- monolayer α-In2Se3 (octahedral In down) on HfN(100): ML-r2SCAN+rVV10 with HSE06 band edges (remark: this method failed a lab check) Schottky barrier Φ$_n$ -0.43 eV